Properties predicted by machine learning.

* AlGaSb (Al fraction 0.875)/In0.25Al0.75As0.375Sb0.625 heterojunction on a (001) AlAs0.125Sb0.875 substrate: ML-HSE06 + spin-orbit coupling (remark: this method failed a lab check) ΔE_v (Al0.875Ga0.125Sb relative to In0.25Al0.75As0.375Sb0.625) 0.14 eV
* InGaAs (In fraction 0.5625)/AlAsSb (Sb fraction 0.8125) heterojunction on a (001) GaSb substrate: ML-HSE06 + spin-orbit coupling (remark: this method failed a lab check) ΔE_v (In0.5625Ga0.4375As relative to AlAs0.1875Sb0.8125) 0.06 eV
* AlGaSb (Al fraction 0.8125)/AlGaSb (Al fraction 0.125) heterojunction on a (001) GaSb substrate: ML-HSE06 + spin-orbit coupling (remark: this method failed a lab check) ΔE_v (Al0.8125Ga0.1875Sb relative to Al0.125Ga0.875Sb) -0.31 eV
* In0.25Al0.75As0.1875P0.8125/ZnS heterojunction on a (110) Ge substrate: ML-HSE06 + spin-orbit coupling (remark: this method failed a lab check) ΔE_v (In0.25Al0.75As0.1875P0.8125 relative to ZnS) 0.79 eV
* Cd0.25Mg0.75S0.0625Te0.9375/CdSTe (Te fraction 0.9375) heterojunction on a (001) CdTe substrate: ML-HSE06 + spin-orbit coupling (remark: this method failed a lab check) ΔE_v (Cd0.25Mg0.75S0.0625Te0.9375 relative to CdS0.0625Te0.9375) -0.44 eV
* Al0.375Ga0.625As0.5Sb0.5/InGaP (In fraction 0.9375) heterojunction on a (001) InAs substrate: ML-HSE06 + spin-orbit coupling (remark: this method failed a lab check) ΔE_v (Al0.375Ga0.625As0.5Sb0.5 relative to In0.9375Ga0.0625P) 0.52 eV
* AlGaN (Al fraction 0.1875)/CdZnO (Cd fraction 0.125) heterojunction on a (0001) In0.125Ga0.875N substrate: ML-HSE06 + spin-orbit coupling (remark: this method failed a lab check) ΔE_v (Al0.1875Ga0.8125N relative to Cd0.125Zn0.875O) -0.19 eV
* GaAsSb (Sb fraction 0.3125)/AlAsP (P fraction 0.4375) heterojunction on a (001) GaAs substrate: ML-HSE06 + spin-orbit coupling (remark: this method failed a lab check) ΔE_v (GaAs0.6875Sb0.3125 relative to AlAs0.5625P0.4375) 1.23 eV
* AlAsP (P fraction 0.3125)/CdS heterojunction on a (001) GaSb substrate: ML-HSE06 + spin-orbit coupling (remark: this method failed a lab check) ΔE_v (AlAs0.6875P0.3125 relative to CdS) 1.02 eV
* ZnSSe (Se fraction 0.5625)/AlPSb (Sb fraction 0.625) heterojunction on a (001) InP substrate: ML-HSE06 + spin-orbit coupling (remark: this method failed a lab check) ΔE_v (ZnS0.4375Se0.5625 relative to AlP0.375Sb0.625) -0.99 eV
* Al0.75Ga0.25As0.4375P0.5625/AlP heterojunction on a (001) GaAs substrate: ML-HSE06 + spin-orbit coupling (remark: this method failed a lab check) ΔE_v (Al0.75Ga0.25As0.4375P0.5625 relative to AlP) 0.31 eV
* In0.25Al0.75Sb/In0.0625Al0.9375As0.0625Sb0.9375 on GaAs(001): ML-HSE06 + spin-orbit coupling (remark: this method failed a lab check) ΔE_v (In0.25Al0.75Sb relative to In0.0625Al0.9375As0.0625Sb0.9375) 0.20 eV